Values estimated by a neural network for possibly hypothetical materials (not simulated directly)

[ML-r²SCAN] NiOsSi (101) in Ima2, #46: surface energy γ = 2.2 J/m^2
[ML-RPBE] TaTi7Fe12Si4 (0001) in P31m, #157: energy of sulfur adsorption with the revised Perdew–Burke–Ernzerhof (RPBE) functional = -2.8 eV
[ML-r²SCAN] YSbO4 (001) in P21/c, #14: ionisation energy = 6.1 eV
[ML-HSE06 + spin-orbit coupling] SiGe (37.5% Ge)/SiSn (3.125% Sn) heterojunction on Si(001) (remark: this method failed a lab check): band offset CBM(Si0.96875Sn0.03125) − CBM(Si0.625Ge0.375) = -0.1 eV
[ML-r²SCAN] VPd3/CdSe(10-10) Schottky contact: interface energy E_int = 0.7 J/m^2
[ML-r2SCAN with HSE06 band edges] Ba2Y(CO3)2F3 in Pbcn, #60, Fe at the Y position (remark: further charges may be stable): (0/-1) level relative to the valence band maximum = 3.1 eV
[ML-r²SCAN] PdSb2/diamond(111) Schottky contact: interface energy E_int = 3.9 J/m^2
[ML-r2SCAN+rVV10] TaAlOx glass (Ta:Al = 91:9) (remark: a learned potential made the glass): formation energy = -3.0 eV per atom
[ML-r2SCAN+rVV10 with HSE06 band edges] AgCd2InS4 in I-42m, #121, Mn at the In position (remark: further charges may be stable): (+1/0) level relative to the valence band maximum = 0.3 eV
[ML-RPBE] V3InBi (001) in Pnma, #62: energy of oxygen adsorption with the revised Perdew–Burke–Ernzerhof (RPBE) functional = -1.1 eV
[ML-RPBE] Zr4BC3 in Pm-3m, (211) surface: energy of hydrogen adsorption with the revised Perdew–Burke–Ernzerhof (RPBE) functional = -1.0 eV
[ML-r²SCAN] Sb2(SeO3)2(SeO4) in C2/c, #15, (100) surface plane: surface energy γ = 0.2 J/m^2